Estimated by a model fitted to DFT

{"formula": "alpha-aluminium oxide", "sg": "R-3c", "case": "vacancy-lithium pair (V_Al–Li_Al)", "xc": "estimated HSE", "remark": "shallow levels aren't counted", "trap level Et − Ev (1−/0) [eV]": 1.61}
{"formula": "beta-silicon nitride", "case": "sodium-boron pair (Na_Si–B_Si)", "xc": "ML-predicted HSE", "remark": "shallow levels aren't counted", "trap level Et − Ev (0/1+) [eV]": 0.36}
{"formula": "monoclinic hafnium dioxide", "sg": "P21/c", "case": "lanthanum-beryllium pair (La_Hf–Be_Hf)", "xc": "surrogate HSE", "remark": "shallow levels aren't counted", "trap level Et − Ev (3−/1−) [eV]": 2.08}
{"formula": "wurtzite aluminum nitride", "sg": "P63mc", "case": "titanium-arsenic pair (Ti_Al–As_N)", "xc": "ML-predicted HSE", "remark": "shallow levels aren't counted", "trap level Et − Ev (0/1+) [eV]": 3.54}
{"formula": "disilicon dinitride oxide", "sg": "Cmc21", "case": "phosphorus-lanthanum pair (P_Si–La_Si)", "xc": "surrogate HSE", "remark": "shallow levels aren't counted", "trap level Et − Ev (2−/0) [eV]": 5.22}
{"formula": "diamond-cubic germanium", "case": "interstitial vanadium atom paired with gallium at a substitutional site", "xc": "ML-estimated HSE", "remark": "shallow levels aren't counted", "trap level Et − Ev (0/1+) [eV]": 0.56}
{"formula": "2H-MoS2", "sg": "P63/mmc", "case": "C on Mo's site next to Mn on Mo's site", "xc": "ML-HSE", "remark": "shallow levels aren't counted", "trap level Et − Ev (2−/1−) [eV]": 1.4}
{"formula": "4H-silicon carbide", "sg": "P63mc", "case": "platinum-molybdenum pair (Pt_Si–Mo_Si)", "xc": "estimated HSE", "remark": "shallow levels aren't counted", "trap level Et − Ev (2−/1−) [eV]": 2.56}
{"formula": "bixbyite indium sesquioxide", "sg": "Ia-3", "case": "vacancy-carbon pair (V_In–C_In)", "xc": "estimated HSE", "remark": "shallow levels aren't counted", "trap level Et − Ev (2−/0) [eV]": 1.84}
{"formula": "diamond cubic silicon", "sg": "Fd-3m", "case": "lithium-carbon pair (Li_i–C_i)", "xc": "ML-estimated HSE", "remark": "shallow levels aren't counted", "trap level Et − Ev (0/1+) [eV]": 0.52}
{"formula": "2H-WSe2", "sg": "P63/mmc", "case": "Al on W's site next to Hf on W's site", "xc": "ML-predicted HSE", "remark": "shallow levels aren't counted", "trap level Et − Ev (1−/0) [eV]": 0.28}
{"formula": "zinc-blende gallium(III) phosphide", "sg": "F-43m", "case": "vacancy-magnesium pair (V_P–Mg_Ga)", "xc": "surrogate HSE", "remark": "shallow levels aren't counted", "trap level Et − Ev (0/2+) [eV]": 0.34}